Approximate values from a learned model for materials that may not exist (not first-principles results)

ML-r²SCAN run on Ca3CuO6 (I-4, No. 82) (remark: without LO-TO splitting) finished: top optical phonon = 780 cm⁻¹